Estimates for ideal, clean interfaces

crystal	theory	remark	result
Pm-3m HoRh(110) on P42/mnm MoO2(001)	ML-predicted r²SCAN+rVV10	-	work of separation per unit area 3 J/m2
NbN(10$\bar{1}$2) (P$\bar{6}$m2) on a KO(010) (Cmce) substrate	ML-predicted r²SCAN+rVV10	this method failed a lab check: work of separation	work of separation per unit area 3.6 J/m2
CuSbS$_{2}$(001) (Pnma) on a SnSe(010) (Cmcm) substrate	ML-predicted r²SCAN+rVV10	-	work of separation per unit area 0.4 J/m2
GaN(110) (F$\bar{4}$3m) on a RbSmSe$_{2}$(0001) (R$\bar{3}$m) substrate	ML-predicted r²SCAN+rVV10	-	work of separation per unit area 0.4 J/m2
KBiS$_{2}$(10$\bar{1}$4) (R$\bar{3}$m) on a CdSnAs$_{2}$(110) (I$\bar{4}$2d) substrate	ML-predicted r²SCAN+rVV10	-	work of separation per unit area 0.5 J/m2
NdGa$_{2}$(10$\bar{1}$2) (P6/mmm) on a CuInSe$_{2}$(110) (I$\bar{4}$2d) substrate	ML-predicted r²SCAN+rVV10	this method failed a lab check: work of separation	work of separation per unit area 1.7 J/m2
Pm-3m TaIr3(111) on Pm-3m ScPt3(111)	ML-predicted r²SCAN+rVV10	-	work of separation per unit area 5.5 J/m2
P-31m Ta2N(0001) on Fm-3m PtIn2(111)	ML-predicted r²SCAN+rVV10	-	work of separation per unit area 3 J/m2
Co(111) (Fm$\bar{3}$m) on a BaPdS$_{2}$(110) (Cmcm) substrate	ML-predicted r²SCAN+rVV10	this method failed a lab check: work of separation	work of separation per unit area 1.6 J/m2
Mo$_{2}$C(010) (Pbcn) on a CdCN$_{2}$(01$\bar{1}$2) (R$\bar{3}$m) substrate	ML-predicted r²SCAN+rVV10	this method failed a lab check: work of separation	work of separation per unit area 2 J/m2
Ta$_{5}$B$_{6}$(010) (Cmmm) on a MgS(100) (Fm$\bar{3}$m) substrate	ML-predicted r²SCAN+rVV10	this method failed a lab check: work of separation	work of separation per unit area 0.7 J/m2
FePt(101) (P4/mmm) on a Sr$_{2}$NI(0001) (R$\bar{3}$m) substrate	ML-predicted r²SCAN+rVV10	this method failed a lab check: work of separation	work of separation per unit area 0.3 J/m2
AlB$_{2}$(10$\bar{1}$1) (P6/mmm) on a MnO$_{2}$(110) (P4$_{2}$/mnm) substrate	ML-predicted r²SCAN+rVV10	this method failed a lab check: work of separation	work of separation per unit area 2.3 J/m2
CuBSe$_{2}$(101) (I$\bar{4}$2d) on a ZnS(110) (F$\bar{4}$3m) substrate	ML-predicted r²SCAN+rVV10	-	work of separation per unit area 0.5 J/m2
NbAs(001) (I4$_{1}$md) on a BaO(100) (Fm$\bar{3}$m) substrate	ML-predicted r²SCAN+rVV10	this method failed a lab check: work of separation	work of separation per unit area 1.4 J/m2
Cu$_{3}$Au(111) on BaWO$_{4}$(101)	ML-predicted r²SCAN+rVV10	this method failed a lab check: a work of adhesion's change between two substrates	interface separation energy 0.5 J/m2
Cu$_{2}$ZnGeTe$_{4}$(100) (I$\bar{4}$) on an InN(11$\bar{2}$0) (P6$_{3}$mc) substrate	ML-predicted r²SCAN+rVV10	-	work of separation per unit area 1 J/m2
AgCoO$_{2}$(0001) (P6$_{3}$/mmc) on a Si$_{3}$N$_{4}$(10$\bar{1}$0) (P6$_{3}$/m) substrate	ML-predicted r²SCAN+rVV10	-	work of separation per unit area 1.8 J/m2
CuZn(110) on TaSi$_{2}$(0001)	ML-predicted r²SCAN+rVV10	this method has passed no lab check, and failed one on pairs that react	interface separation energy 3.1 J/m2
PdHg(110) (P4/mmm) on a Ti$_{5}$Se$_{4}$(110) (I4/m) substrate	ML-predicted r²SCAN+rVV10	-	work of separation per unit area 1.1 J/m2
Ni(001) on Re-terminated ReB$_{2}$(0001)	ML-predicted r²SCAN+rVV10	this method has passed no lab check, and failed one on pairs that react	interface separation energy 5.6 J/m2
Zn(0001) on quartz-structured SiO$_{2}$(0001)	ML-predicted r²SCAN+rVV10	this method failed a lab check: a work of adhesion's change between two substrates	interface separation energy 0.2 J/m2
V$_{2}$AlC(0001) (P6$_{3}$/mmc) on a Ga(001) (Cmce) substrate	ML-predicted r²SCAN+rVV10	-	work of separation per unit area 3.9 J/m2
Cmce LaOS(110) on I4/mmm Cs2HgO2(110)	ML-predicted r²SCAN+rVV10	-	work of separation per unit area 0.7 J/m2
W(110) (Pm$\bar{3}$n) on a CoGa(110) (Pm$\bar{3}$m) substrate	ML-predicted r²SCAN+rVV10	-	work of separation per unit area 4.4 J/m2
Immm Nb3B4(101) on P-3m1 PtSe2(0001)	ML-predicted r²SCAN+rVV10	-	work of separation per unit area 1.8 J/m2
Mg(0001) (P6$_{3}$/mmc) on a Cu$_{2}$ZnGeSe$_{4}$(101) (I$\bar{4}$2m) substrate	ML-predicted r²SCAN+rVV10	this method failed a lab check: work of separation	work of separation per unit area 1.4 J/m2
Ag(111) (Fm$\bar{3}$m) on a MgSc$_{2}$S$_{4}$(100) (Fd$\bar{3}$m) substrate	ML-predicted r²SCAN+rVV10	this method failed a lab check: work of separation	work of separation per unit area 0.8 J/m2
NdZn(100) (Pm$\bar{3}$m) on a Ni$_{3}$Se$_{2}$(10$\bar{1}$1) (R32) substrate	ML-predicted r²SCAN+rVV10	-	work of separation per unit area 2.6 J/m2
AlInP$_{2}$(112) (P$\bar{4}$m2) [zincblende (110)] on a ZrGeTe$_{4}$(010) (Cmc2$_{1}$) substrate	ML-predicted r²SCAN+rVV10	-	work of separation per unit area 0.4 J/m2
R-3m KYS2(0001) on Fm-3m Rb2PbCl6(111)	ML-predicted r²SCAN+rVV10	-	work of separation per unit area 0.4 J/m2
Ca$_{3}$SnO(110) (Pm$\bar{3}$m) on an InSb(110) (F$\bar{4}$3m) substrate	ML-predicted r²SCAN+rVV10	-	work of separation per unit area 1.3 J/m2